Estimated by a model fitted to DFT

Q: What does ML-r2SCAN+rVV10 give for Y(0001) on top of B-terminated aluminium diboride-type MgB2(10−14) (remark: this method has passed no lab check, and failed one on pairs that react)?
A: The ideal work of separation (W_sep) is 2.87 J m-2.

Task: estimate the ML-r2SCAN+rVV10 result for a Fm-3m LaBi(100)/I-42m Zr3GeO8(101) stack (remark: this method failed a lab check: work of separation).
Answer: separation work 1.76 J m-2

Q: What does ML-r2SCAN+rVV10 give for Fd-3m Ca2Ta2O7(100) on Fm-3m NaF(100)?
A: The separation work is 0.35 J m-2.

Task: estimate the ML-r2SCAN+rVV10 result for P6/mmm TaB2(0001) on P63/mmc NbSe2(0001).
Answer: separation work 2.5 J m-2

Q: What does ML-r2SCAN+rVV10 give for an I4/mmm Th2N2Te(102)/Pm-3m KZnF3(100) stack?
A: The separation work is 1.46 J m-2.

Q: What does ML-r2SCAN+rVV10 give for a Fm-3m Ir(110)/I-42m Cu2WS4(001) stack (remark: this method failed a lab check: work of separation)?
A: The separation work is 1.97 J m-2.

Q: What does ML-r2SCAN+rVV10 give for a P6/mmm NbAu2(10-10)/Pm-3m NdCd(100) stack?
A: The separation work is 3.58 J m-2.

Q: What does ML-r2SCAN+rVV10 give for Ga(010) on top of FeB-type TiB(210) (remark: this method has passed no lab check, and failed one on pairs that react)?
A: The ideal work of separation (W_sep) is 2.89 J m-2.